Estimated by a model fitted to DFT

According to estimated r²SCAN+rVV10, orthorhombic Sr2Ge (001) on top of tetragonal TlInSe2 (110) has a work of separation of 1.17 J/m².

According to estimated r²SCAN+rVV10, hexagonal LaGa2 (10-11) on top of bcc Mo (111) has a work of separation of 3.1 J/m².

At the estimated r²SCAN+rVV10 level, Pnma Ni2Si(100) on Pm-3m MgPd(100) shows a work of separation of 3.62 J/m².

According to estimated r²SCAN+rVV10, Ca (111) deposited on LiYF4 (101) (remark: this method failed a lab check: a work of adhesion's change between two substrates) has a work of separation of 0.61 J/m².

According to estimated r²SCAN+rVV10, Hf(0001) on WO2(111) (tugarinovite structure) (remark: this method has passed no lab check, and failed one on pairs that react) has a work of separation of 3.45 J/m².

At the estimated r²SCAN+rVV10 level, orthorhombic W2C (010) on top of orthorhombic ScAlN2 (010) [wurtzite (10-10)] (remark: this method failed a lab check: work of separation) shows a work of separation of 3 J/m².

At the estimated r²SCAN+rVV10 level, Os (0001) deposited on VSi2 (11−21) (remark: this method has passed no lab check, and failed one on pairs that react) shows a work of separation of 4.73 J/m².

At the estimated r²SCAN+rVV10 level, hexagonal Ti2GaC (0001) on top of rhombohedral MoS2 (0001) (remark: this method failed a lab check: work of separation) shows a work of separation of 3.35 J/m².